ML-r2SCAN predicts that a (100)-oriented surface of MgLu₂O₄ (Fd3̄m, cubic) (from the bulk band edges) has an ionization potential of 5.58 eV. ML-HSE06 gives La₂Mo₂WS₁₂ (Imm2, orthorhombic) an estimated band gap of 2.07 eV. ML-r2SCAN gives a-Al₂O₃ with a Co₃Nb overlayer (remark: a learned potential made the glass) a unrelaxed work of separation of 2.09 J/m². ML-r²SCAN+rVV10 gives a-Sb₅Se₄₉Te₄₆ (remark: a learned potential made the glass) a density of 5.20 g/cm³. ML-HSE06 predicts that an Y-on-Zn antisite defect in Y₃ZnAlSe₇ (P6₃, hexagonal) (remark: further charges may be stable) has a transition level above valence band (+1/0) of 2.38 eV. ML-r²SCANh predicts that Li₂V₄O₁₁ (P1, triclinic) has an electronic permittivity of 4.75. ML-r²SCAN+rVV10 with HSE06 band edges predicts that Ir(001) on MgGa2O4(001) (spinel structure) has an electron barrier of 1.98 eV. ML-r²SCAN with HSE06's shift predicts that amorphous Sn50Se50 (remark: a learned potential made the glass; this method failed a lab check) has an estimated Tauc gap of 0.88 eV.